Estimated by a model fitted to DFT

Formula; Functional; Remark; Result
TiB2(0001) deposited on In2Ge2O7(111); estimated r²SCAN+rVV10; this method failed a lab check: work of separation; interface separation energy 4.36 J m-2
Mn2Au(001) deposited on TaGe2(0001); estimated r²SCAN+rVV10; -; interface separation energy 3.07 J m-2
RuO2(101) deposited on CaS(100); estimated r²SCAN+rVV10; this method failed a lab check: work of separation; interface separation energy 0.67 J m-2
ZrPtGe(101) deposited on ZrTe(11-20); estimated r²SCAN+rVV10; -; interface separation energy 2.23 J m-2
TiRe(100) deposited on LaSF(001); estimated r²SCAN+rVV10; this method failed a lab check: work of separation; interface separation energy 1.93 J m-2
PdS(001) deposited on RuTe2(100); estimated r²SCAN+rVV10; -; interface separation energy 0.96 J m-2
Nb3Si2(111) deposited on Sr(0001); estimated r²SCAN+rVV10; -; interface separation energy 1.89 J m-2
CoSn2(100) deposited on LuIr2(111); estimated r²SCAN+rVV10; -; interface separation energy 2.98 J m-2
ErAs(100) deposited on Co2MnSi(110); estimated r²SCAN+rVV10; -; interface separation energy 2.13 J m-2
P-6m2 LiPd(0001) on P63/mmc Ti3Al(10-10); estimated r²SCAN+rVV10; -; interface separation energy 4.51 J m-2
rhombohedral Al2O3(0001) deposited on PtF4(010); estimated r²SCAN+rVV10; -; interface separation energy 1.25 J m-2
Tl(0001) in contact with VN(001); estimated r²SCAN+rVV10; this method has passed no lab check, and failed one on pairs that react; work of interfacial separation per unit area 0.89 J m-2